| compound | symmetry | system | functional | remark | result |
|---|---|---|---|---|---|
| Ba2Zr5Sn3 | Ibam | (010) face | ML-r²SCAN+rVV10 | - | vacuum work function 2.18 eV |
| C2/c CaGa4O7(110)/F-43m GaAs(100) heterojunction | - | - | ML-r²SCAN+rVV10 with HSE06 band edges | - | valence band offset Ev(CaGa4O7) − Ev(GaAs) -3.22 eV |
| AlSb(001)–Ag3In interface | - | - | ML-r²SCAN | - | interfacial energy per unit area (γ_int) 0.58 J m⁻² |
| largely disordered Hf3Ni/a-Al2O3 gate stack | - | - | ML-r²SCAN | a learned potential made the glass; this method failed a lab check | effective work function 3.61 eV |
| LaIn5 | Cmmm | - | ML-r²SCAN | - | electron-phonon resistivity at 300 K 29.3 uOhm cm |
| CaGe4O9 | P321 | Ca migration by the vacancy mechanism, charge: 2, path: the easiest | ML-r²SCAN on a learned potential's paths | - | migration energy 1.46 eV |
| InAlP2(001)–Ga interface | - | - | ML-r²SCAN | - | interfacial energy per unit area (γ_int) 0.32 J m⁻² |
| Hf2ZrRh | Cmcm | (130) face | ML-r²SCAN | - | Ead of H using r²SCAN -1.23 eV |
| BaSrGaSi | Amm2 | - | ML-r²SCAN | - | orientation-averaged linear expansion coefficient α(300 K) 15.4 ppm/°C |
| Ba2BiTaO6 | Fm-3m | (111) face | ML-r²SCAN | - | ionization potential (IP) 3.51 eV |
| LiRh4Bi | C2/m | - | ML-r²SCAN | - | formation enthalpy -0.08 eV per atom |
| Au(111) deposited on thortveitite-type Y2Si2O7(111) | - | - | ML-r²SCAN+rVV10 | this method failed a lab check | reversible work per unit area to separate the interface into two free surfaces 0.64 J m⁻² |
| RaGa4O7 | Pnma | - | ML-r²SCAN | - | low-frequency dielectric constant 12.4 |
| ScTi7N8 | Fm-3m | Sc and N on each other's sites, charge: 0 | ML-r²SCAN | - | formation energy of a close antisite pair 11.18 eV |
| Ca2NiWO6 | C2/m | - | ML-r²SCAN+U | - | orientation-averaged linear expansion coefficient α(300 K) 9.0 ppm/°C |
| β-Al0.5In0.25Ga1.25O3/β-Al1.5Ga0.5O3 heterostructure, strained to β-Ga2O3 (−201) | - | - | an ML model of a dielectric-dependent hybrid + spin-orbit coupling | this method failed a lab check | conduction band offset Ec(β-Al1.5Ga0.5O3) − Ec(β-Al0.5In0.25Ga1.25O3) 0.92 eV |
| Mg5Pd | R-3 | - | ML-r²SCAN | - | unscreened plasma frequency 5.69 eV |
| InP(100)–Ni2Ga3 interface | - | - | ML-r²SCAN with HSE06 band edges | this method failed a lab check | electron Schottky barrier 0.36 eV |
| a-Ge12Si5Te20Se63 | - | - | ML-r²SCAN+D3 | a learned potential made the glass | ΔEf -0.08 eV per atom |
| CaSnO3/LaAl0.5Sc0.5O3 heterostructure, strained to Ca0.5Pb0.5SnO3 (001) | - | - | an ML model of a dielectric-dependent hybrid + spin-orbit coupling | this method failed a lab check | valence band offset Ev(CaSnO3) − Ev(LaAl0.5Sc0.5O3) -0.72 eV |
| Cs21ZnTe3Pt3O14 | R-3m | - | ML-r²SCAN+rVV10 | - | shear elastic modulus 10.4 GPa |
| amorphous SiO2/HfO2 with a mixed-oxide dipole layer (50% Lu, 50% Mo) | - | - | ML-r²SCAN | a learned potential made the glass; this method failed a lab check; the HfO2 is largely crystalline | Vth change -0.119 V |
| 1L-InSe/TiTe2 interface | - | - | ML-r²SCAN+rVV10 with HSE06 band edges | this method failed a lab check | electron Schottky barrier 0.92 eV |
| YMg4Sc3Cu4S12 | Cmcm | - | ML-r²SCAN | - | shear elastic modulus 43.5 GPa |
| Sr2Mg2In3 | Cmcm | (110) face | ML-r²SCAN | - | vacuum work function 3.05 eV |
| P2_1/m ZrS3(001)/I4/mcm KInTe2(211) heterojunction | - | - | ML-r²SCAN+rVV10 with HSE06 band edges | - | valence band offset Ev(ZrS3) − Ev(KInTe2) -1.58 eV |
| Ba2MgP2 | Ibam | (121) face | ML-r²SCAN+rVV10 | - | ionization potential (IP) 2.71 eV |
| amorphous Al59Si34Y7 oxide | - | - | an ML model of a learned potential | - | mass density 2.83 g/cc |
| RuOs2Te6 | Pbca | (010) surface | ML-r²SCAN+rVV10 | - | specific surface energy 1.31 J m⁻² |
| BaCdSe2 | Pnma | (110) face | ML-r²SCAN+rVV10 | - | specific surface energy 0.58 J m⁻² |
| CdMo6S8 | R-3 | (10-11) face | ML-RPBE | - | ΔE_CO* (RPBE) -1.05 eV |
| α-Ga2O3(0001)–Zr3In interface | - | - | ML-r²SCAN | - | interfacial energy per unit area (γ_int) -4.56 J m⁻² |